Approximate values from a learned model for real and hypothetical materials (not first-principles results).

We ran ML-r2SCAN on the (001) surface of Lu2O2(TiO3) (space group C2/c) and found that its VBM depth below vacuum is 5.88 eV.
We ran ML-r²SCAN+rVV10 on ScCuSrS<sub>3</sub> (space group Cmcm) and found that its compression modulus is 69 GPa.
When a V<sub>Ir</sub>[0] center in InIrLa (space group P-62m) (Ir-rich) is calculated with ML-r2SCAN, the defect formation enthalpy ΔH<sub>f</sub> is 1.12 eV.
We ran ML-r2SCAN on BePt<sub>6</sub>Zn<sub>2</sub> (space group Fm-3m) and found that its formation enthalpy is -0.46 eV/atom.
We ran ML-r²SCAN+rVV10 with HSE06 band edges on monoclinic ScAl<sub>3</sub>N<sub>4</sub>(010) [wurtzite (11-20)] with a MAX-phase Zr<sub>2</sub>InN(0001) overlayer (remark: this method failed a lab check) and found that its n-type barrier height is 1.76 eV.
When TlCr(TeO4)2 (space group Cmcm) is calculated with ML-r²SCAN+U, the modulus of rigidity (G) is 60 GPa.
We ran ML-r2SCAN on Sr2GaRhO5 (space group Cmc21) and found that its average electron effective mass is 1.07 m_0.
When a Gd<sub>Al</sub> center in AlIn<sub>3</sub>SeS<sub>5</sub> (space group P3<sub>1</sub>) is calculated with an ML model of the study of a defect (r²SCAN, against HSE06's band edges, with one trapped carrier's self-interaction removed) (remark: further charges may be stable), the mid-gap defect formation energy in the most favourable chemical-potential limit is 0.96 eV.
When SnPtTi (space group F-43m) is calculated with ML-r²SCAN+rVV10, the static dielectric constant is 23.7.
When Cs7RbIn8Te4S12 (space group C2) is calculated with ML-r2SCAN (remark: without LO-TO splitting), the maximum zone-center phonon frequency (no LO-TO splitting) is 341 cm-1.
When Ge<sub>0.48</sub>Te<sub>0.38</sub>As<sub>0.14</sub> glass is calculated with an ML model of a learned potential, the dens. is 5.24 g/cm^3.
When the NbSm<sub>2</sub>KS<sub>6</sub> (001) surface (space group C2/m) is calculated with ML-r2SCAN (remark: 4f levels left out), the VBM depth below vacuum is 4.29 eV.
When chalcopyrite CuBS<sub>2</sub>(101) on rhombohedral BaTiF<sub>6</sub>(10-10) is calculated with ML-r²SCAN+rVV10 with HSE06 band edges, the VBO (CuBS<sub>2</sub> relative to BaTiF<sub>6</sub>) is 5.21 eV.
We ran ML-r²SCAN on a learned potential's paths on V<sub>Hg</sub> migration in HgTeS<sub>3</sub> (space group R3c) (ion charge: 3, path: the easiest) and found that its diffusion energy barrier is 0.87 eV.
When the (100) surface of BaHfGe2O7 (space group C2) (from the bulk band edges) is calculated with ML-r2SCAN, the VBM depth below vacuum is 7.83 eV.
We ran ML-r²SCAN+rVV10 on Rb<sub>6</sub>HPtBr<sub>9</sub> (space group R3m) and found that its average electron effective mass is 1.92 m_0.
When the Pb<sub>2</sub>Sn<sub>2</sub>Cu<sub>2</sub>Mn<sub>2</sub>O<sub>11</sub> (101) surface (space group P222) is calculated with ML-r2SCAN, the VBM depth below vacuum is 4.76 eV.
When MgLiSb (space group P4/nmm) is calculated with ML-r2SCAN, the r2SCAN high-frequency relative permittivity is 8.8.
When CuBiSbAs<sub>4</sub>Au (space group R3m) is calculated with ML-r2SCAN, the resistivity ρ at 300 K is 61 uOhm cm.
When the LaS<sub>2</sub> (001) surface (space group Pm) is calculated with ML-r²SCAN+rVV10, the γ<sub>surf</sub> is 0.79 J m-2.
We ran ML-r²SCAN+rVV10 on Cs2Ga2As2O (space group C2/m) (at 300 K) and found that its monoisotopic lattice thermal conductivity is 2.46 W/(m K).
When YBr<sub>3</sub> in bilayer form is calculated with ML-r²SCAN+rVV10 (remark: this method failed a lab check), the separation energy per unit area is 0.160 J m-2.
When the (110) surface of Ba7Pd24ZrO32 (space group Im-3) is calculated with ML-r2SCAN, the γ<sub>surf</sub> is 1.40 J m-2.
We ran ML-r2SCAN on the (100) surface of CaCo2S (space group Fm-3m) and found that its γ<sub>surf</sub> is 0.56 J m-2.